formula; symmetry; method; longitudinal speed of sound [km/s]
monoclinic yttrium silver selenide (Y3AgSe3); C2/m, monoclinic; ML-r2SCAN meta-GGA; 4.35